ML-r²SCAN+rVV10 with HSE06 band edges predicts that NaF (100) (Fm-3m) on an AlInAs2 (112) (P-4m2) [zincblende (110)] substrate has a valence band offset (NaF relative to AlInAs2) of -5.11 eV.
ML-r²SCAN+rVV10 with HSE06 band edges gives Ti (0001) (P6_3/mmc) deposited on Si2CN4 (100) (Aea2) (remark: this method failed a lab check) an electron barrier height of 2.63 eV.
ML-r²SCAN and r²SCAN+rVV10 gives monoclinic AgNaSc2Se4 (#15) a static relative permittivity of 20.5.
ML-r²SCAN+rVV10 gives orthorhombic Cr4HfSb5 (#29) a formation energy per atom of -0.18 eV atom⁻¹.
ML-HSE06 + spin-orbit coupling gives the junction between MgSSe (Se content 50%) and Al0.5Ga0.5As0.125P0.875, strained to GaAs (110) (remark: this method failed a lab check) a valence band offset (MgS0.5Se0.5 relative to Al0.5Ga0.5As0.125P0.875) of -1.64 eV.
ML-r²SCAN+rVV10 with HSE06 band edges predicts that interstitial S in Y3InS6 (Cmc21) (in the growth that favours it most) (remark: further charges may be stable) has a midgap formation energy of 1.08 eV.
ML-r²SCAN predicts that rhombohedral AlCuPdSr (#160) has a predicted band gap of 0.00 eV.
ML-HSE06 predicts that rhombohedral CdMnO8P2 (#160) has a high-frequency dielectric constant of 3.80.